# ML estimates for possibly hypothetical materials

- Ce3Cu2Ni12Rh19 [Pm]: ML-r²SCAN imaginary part of the relative permittivity at 633 nm 29.2
- Ag1 Hf4 Ir3 [#69]: ML-r²SCAN imaginary part of the relative permittivity at 633 nm 14.9
- Al10 Co15 Sc6 Ti9 [#31]: ML-r²SCAN imaginary part of the relative permittivity at 633 nm 25.4
- Rh2Pd4CuMn [Fmmm]: ML-r²SCAN imaginary part of the relative permittivity at 633 nm 24.0
- Ca2Ir3Sn4 [Cc]: ML-r²SCAN imaginary part of the relative permittivity at 633 nm 14.7
- Sr3Au4As2 [P63mc]: ML-r2SCAN+rVV10 imaginary part of the relative permittivity at 633 nm 15.7
- Y2Ni3Si6 [F-43m]: ML-r²SCAN imaginary part of the relative permittivity at 633 nm 21.3
- In1 Pd2 Ru1 Sn1 [#42]: ML-r²SCAN imaginary part of the relative permittivity at 633 nm 18.2
- Hf1 P2 Pd6 [#189]: ML-r²SCAN imaginary part of the relative permittivity at 633 nm 22.7
- Ca1 La3 Rh8 [#161]: ML-r²SCAN imaginary part of the relative permittivity at 633 nm 22.3
- Y2In2AlSn3 [Pmmm]: ML-r²SCAN imaginary part of the relative permittivity at 633 nm 24.0
- La2Cu4Ga3Mg [P-4m2]: ML-r²SCAN imaginary part of the relative permittivity at 633 nm 13.7
- Mg3Ga3Fe6Pd58 [P4/mmm]: ML-r²SCAN imaginary part of the relative permittivity at 633 nm 23.3
- Mn1 Pt1 Rh2 [#38]: ML-r²SCAN imaginary part of the relative permittivity at 633 nm 30.7
- Pd1 Sc1 Zn3 [#221]: ML-r²SCAN imaginary part of the relative permittivity at 633 nm 13.2
- Hf2Ni3MgIn2 [P3m1]: ML-r²SCAN imaginary part of the relative permittivity at 633 nm 14.7
- Au1 Co1 Sb4 [#14]: ML-r²SCAN imaginary part of the relative permittivity at 633 nm 40.1
- As8 Ir1 Rh15 [#111]: ML-r²SCAN imaginary part of the relative permittivity at 633 nm 21.7
- MgNi7P2 [I4/mmm]: ML-r²SCAN imaginary part of the relative permittivity at 633 nm 20.3
- Rh6BAu2 [P2/m]: ML-r²SCAN imaginary part of the relative permittivity at 633 nm 22.5
- As1 P2 S3 Sc6 [#12]: ML-r²SCAN imaginary part of the relative permittivity at 633 nm 3.0
- Ir6 Nb1 Ni5 [#71]: ML-r²SCAN imaginary part of the relative permittivity at 633 nm 33.2
- Au4 Ca1 Ni2 Ru1 [#15]: ML-r²SCAN imaginary part of the relative permittivity at 633 nm 22.5
- Ge1 Mn2 N3 Ti1 V5 [#115]: ML-r²SCAN imaginary part of the relative permittivity at 633 nm 22.5